Surrogate-model predictions

Sn on Ga's site next to interstitial Ga in β-Ga2O3 in C2/m was studied in ML-estimated HSE06, where its E_bind for Fermi level at the host's own trapped hole's level (positive if bound) equals -1.18 eV.